Calculated results with some random noise added

LiTaO3 (R3c), migration of interstitial P, rhombohedral, charge +3
functional: approximate r2SCAN
hopping barrier for long-range diffusion (within the (0 0 1) plane): 3.97 eV

tetragonal ZrO2, N(i), q = +3
functional: approximate HSE06
remark: The lowest form's or the saddle's largest moves, in the smaller cell and then in HSE06, add up to over 0.8 Å, so HSE06's value is less sure
migration energy (in all three dimensions): 0.8 eV